# Output of a DFT surrogate for materials that may not exist (not simulated directly)

[ML-r²SCAN+rVV10] tetragonal YSi2(001)/cubic AlP(110) interface (remark: this method failed a lab check): separation work = 1.07 J/m^2
[ML-HSE06 with spin–orbit coupling] interface of Al0.5625Ga0.4375As0.0625P0.9375 with InxAl1−xP (x = 0.1875) (substrate: Ge(110)) (remark: this method failed a lab check): ΔEc (In0.1875Al0.8125P relative to Al0.5625Ga0.4375As0.0625P0.9375) = -0.07 eV
[ML-r²SCAN+rVV10 with HSE06 band edges] I4/mmm Ca4P2O(101) on P42/mnm ZnF2(100): ΔEv (Ca4P2O relative to ZnF2) = 4.59 eV
[ML-r²SCAN] CaPt4Sn2 in I4/mcm: shear modulus = 34.6 GPa